Predictions of a model fitted to DFT for known or invented materials:

Q: What does an ML model of a dielectric-dependent hybrid + SOC give for a β-Al1.25Ga0.75O3/β-Al0.5Ga1.5O3 heterostructure, pseudomorphic on β-Al0.75Ga1.25O3(010) (remark: this method failed a lab check)?
A: The valence band step from β-Al0.5Ga1.5O3 to β-Al1.25Ga0.75O3 is -0.14 eV.

Task: estimate the ML model of a dielectric-dependent hybrid + SOC result for a β-Al1.25In0.5Ga0.25O3/β-Al0.75Ga1.25O3 heterostructure, pseudomorphic on β-Al1.25In0.5Ga0.25O3(001) (remark: this method failed a lab check).
Answer: valence band step from β-Al0.75Ga1.25O3 to β-Al1.25In0.5Ga0.25O3 -0.10 eV

Task: estimate the ML model of a dielectric-dependent hybrid + SOC result for β-Al1.25In0.5Ga0.25O3/β-AlIn0.25Ga0.75O3 on β-Al0.5Ga1.5O3(010) (remark: this method failed a lab check).
Answer: valence band step from β-AlIn0.25Ga0.75O3 to β-Al1.25In0.5Ga0.25O3 -0.04 eV

Task: estimate the ML model of a dielectric-dependent hybrid + SOC result for a KTaO3/NaSbO3 heterostructure, pseudomorphic on NaTaO3(001) (remark: this method failed a lab check).
Answer: valence band step from NaSbO3 to KTaO3 0.62 eV

Task: estimate the ML model of a dielectric-dependent hybrid + SOC result for a LaScO3/Ba0.5Sr0.5Hf0.75Ti0.25O3 heterostructure, pseudomorphic on Ba0.5Pb0.5TiO3(001) (remark: this method failed a lab check).
Answer: valence band step from Ba0.5Sr0.5Hf0.75Ti0.25O3 to LaScO3 0.33 eV

Q: What does an ML model of a dielectric-dependent hybrid + SOC give for a β-Al1.25In0.25Ga0.5O3/β-Al1.5Ga0.5O3 heterostructure, pseudomorphic on β-Al0.5Ga1.5O3(001) (remark: this method failed a lab check)?
A: The valence band step from β-Al1.5Ga0.5O3 to β-Al1.25In0.25Ga0.5O3 is 0.12 eV.

Task: estimate the ML model of a dielectric-dependent hybrid + SOC result for a β-Al0.75In0.25GaO3/β-Al0.5In0.5GaO3 heterostructure, pseudomorphic on β-Al0.5Ga1.5O3(010) (remark: this method failed a lab check).
Answer: valence band step from β-Al0.5In0.5GaO3 to β-Al0.75In0.25GaO3 -0.21 eV

Q: What does an ML model of a dielectric-dependent hybrid + SOC give for a La0.5Y0.5Al0.5In0.5O3/LaScO3 heterostructure, pseudomorphic on SrTiO3(001) (remark: this method failed a lab check)?
A: The valence band step from LaScO3 to La0.5Y0.5Al0.5In0.5O3 is -0.27 eV.

Task: estimate the ML model of a dielectric-dependent hybrid + SOC result for LaGaO3/BiGa0.75In0.25O3 on K0.5Na0.5TaO3(001) (remark: this method failed a lab check).
Answer: valence band step from BiGa0.75In0.25O3 to LaGaO3 -0.99 eV

Task: estimate the ML model of a dielectric-dependent hybrid + SOC result for β-Al0.5Ga1.5O3/β-Al0.25In0.25Ga1.5O3 on β-In0.25Ga1.75O3(001) (remark: this method failed a lab check).
Answer: valence band step from β-Al0.25In0.25Ga1.5O3 to β-Al0.5Ga1.5O3 0.05 eV

Task: estimate the ML model of a dielectric-dependent hybrid + SOC result for a CaSnO3/PbHf0.25Ge0.75O3 heterostructure, pseudomorphic on BiGa0.75Sc0.25O3(001) (remark: this method failed a lab check).
Answer: valence band step from PbHf0.25Ge0.75O3 to CaSnO3 -1.61 eV

Task: estimate the ML model of a dielectric-dependent hybrid + SOC result for a KTa0.75Nb0.25O3/Ca0.5Pb0.5SnO3 heterostructure, pseudomorphic on KNbO3(001) (remark: this method failed a lab check).
Answer: valence band step from Ca0.5Pb0.5SnO3 to KTa0.75Nb0.25O3 -0.74 eV

Task: estimate the ML model of a dielectric-dependent hybrid + SOC result for a CaHfO3/Ca0.5Pb0.5SnO3 heterostructure, pseudomorphic on GdScO3(001) (remark: this method failed a lab check).
Answer: valence band step from Ca0.5Pb0.5SnO3 to CaHfO3 -1.10 eV

Task: estimate the ML model of a dielectric-dependent hybrid + SOC result for β-AlIn0.25Ga0.75O3/β-AlIn0.5Ga0.5O3 on β-Ga2O3(001) (remark: this method failed a lab check).
Answer: valence band step from β-AlIn0.5Ga0.5O3 to β-AlIn0.25Ga0.75O3 -0.19 eV

Q: What does an ML model of a dielectric-dependent hybrid + SOC give for a KNbO3/Sr0.5Pb0.5TiO3 heterostructure, pseudomorphic on Ba0.5Sr0.5ZrO3(001) (remark: this method failed a lab check)?
A: The valence band step from Sr0.5Pb0.5TiO3 to KNbO3 is -0.41 eV.

Task: estimate the ML model of a dielectric-dependent hybrid + SOC result for a PbZr0.25Ti0.75O3/Sr0.5Pb0.5HfO3 heterostructure, pseudomorphic on BaSnO3(001) (remark: this method failed a lab check).
Answer: valence band step from Sr0.5Pb0.5HfO3 to PbZr0.25Ti0.75O3 0.12 eV

Task: estimate the ML model of a dielectric-dependent hybrid + SOC result for a β-Al0.75In0.5Ga0.75O3/β-AlGaO3 heterostructure, pseudomorphic on β-AlGaO3(−201) (remark: this method failed a lab check).
Answer: valence band step from β-AlGaO3 to β-Al0.75In0.5Ga0.75O3 0.59 eV

Q: What does an ML model of a dielectric-dependent hybrid + SOC give for a PbTiO3/Sr0.5Pb0.5Hf0.5Ti0.5O3 heterostructure, pseudomorphic on K0.5Na0.5NbO3(001) (remark: this method failed a lab check)?
A: The valence band step from Sr0.5Pb0.5Hf0.5Ti0.5O3 to PbTiO3 is 0.14 eV.

Q: What does an ML model of a dielectric-dependent hybrid + SOC give for KTaO3/PbHfO3 on Ba0.5Sr0.5TiO3(001) (remark: this method failed a lab check)?
A: The valence band step from PbHfO3 to KTaO3 is -0.96 eV.

Q: What does an ML model of a dielectric-dependent hybrid + SOC give for a Sr0.5Ca0.5SnO3/Ba0.5Sr0.5TiO3 heterostructure, pseudomorphic on K0.5Na0.5TaO3(001) (remark: this method failed a lab check)?
A: The valence band step from Ba0.5Sr0.5TiO3 to Sr0.5Ca0.5SnO3 is -1.10 eV.

Q: What does an ML model of a dielectric-dependent hybrid + SOC give for a SrSnO3/SrZr0.25Sn0.75O3 heterostructure, pseudomorphic on SrTiO3(001) (remark: this method failed a lab check)?
A: The valence band step from SrZr0.25Sn0.75O3 to SrSnO3 is -0.02 eV.

Q: What does an ML model of a dielectric-dependent hybrid + SOC give for a SrSn0.75Ge0.25O3/NaNbO3 heterostructure, pseudomorphic on NaNbO3(001) (remark: this method failed a lab check)?
A: The valence band step from NaNbO3 to SrSn0.75Ge0.25O3 is -0.29 eV.

Q: What does an ML model of a dielectric-dependent hybrid + SOC give for Y0.5Bi0.5Sc0.5In0.5O3/LaScO3 on CaTiO3(001) (remark: this method failed a lab check)?
A: The valence band step from LaScO3 to Y0.5Bi0.5Sc0.5In0.5O3 is 1.00 eV.

Task: estimate the ML model of a dielectric-dependent hybrid + SOC result for a β-Al1.25In0.25Ga0.5O3/β-Al0.75In0.25GaO3 heterostructure, pseudomorphic on β-Ga2O3(001) (remark: this method failed a lab check).
Answer: valence band step from β-Al0.75In0.25GaO3 to β-Al1.25In0.25Ga0.5O3 -0.18 eV

Task: estimate the ML model of a dielectric-dependent hybrid + SOC result for β-AlGaO3/β-In0.25Ga1.75O3 on β-Al0.75Ga1.25O3(010) (remark: this method failed a lab check).
Answer: valence band step from β-In0.25Ga1.75O3 to β-AlGaO3 -0.01 eV

Task: estimate the ML model of a dielectric-dependent hybrid + SOC result for a LaAlO3/NaSbO3 heterostructure, pseudomorphic on K0.5Ag0.5TaO3(001) (remark: this method failed a lab check).
Answer: valence band step from NaSbO3 to LaAlO3 0.68 eV

Q: What does an ML model of a dielectric-dependent hybrid + SOC give for AgNbO3/LaScO3 on K0.5Ag0.5Nb0.75Sb0.25O3(001) (remark: this method failed a lab check)?
A: The valence band step from LaScO3 to AgNbO3 is 0.79 eV.

Task: estimate the ML model of a dielectric-dependent hybrid + SOC result for a β-Al1.25In0.25Ga0.5O3/β-Al1.5Ga0.5O3 heterostructure, pseudomorphic on β-Al1.25Ga0.75O3(−201) (remark: this method failed a lab check).
Answer: valence band step from β-Al1.5Ga0.5O3 to β-Al1.25In0.25Ga0.5O3 0.37 eV

Q: What does an ML model of a dielectric-dependent hybrid + SOC give for BiAl0.5Lu0.5O3/PbHf0.25Ge0.75O3 on SrTiO3(001) (remark: this method failed a lab check)?
A: The valence band step from PbHf0.25Ge0.75O3 to BiAl0.5Lu0.5O3 is -0.09 eV.

Task: estimate the ML model of a dielectric-dependent hybrid + SOC result for a NaNbO3/Ba0.5Pb0.5TiO3 heterostructure, pseudomorphic on LaAlO3(001) (remark: this method failed a lab check).
Answer: valence band step from Ba0.5Pb0.5TiO3 to NaNbO3 -1.44 eV

Task: estimate the ML model of a dielectric-dependent hybrid + SOC result for a CaZr0.25Hf0.75O3/YScO3 heterostructure, pseudomorphic on AgNbO3(001) (remark: this method failed a lab check).
Answer: valence band step from YScO3 to CaZr0.25Hf0.75O3 -0.53 eV

Q: What does an ML model of a dielectric-dependent hybrid + SOC give for a LaGaO3/AgTa0.5Nb0.5O3 heterostructure, pseudomorphic on KNbO3(001) (remark: this method failed a lab check)?
A: The valence band step from AgTa0.5Nb0.5O3 to LaGaO3 is -0.71 eV.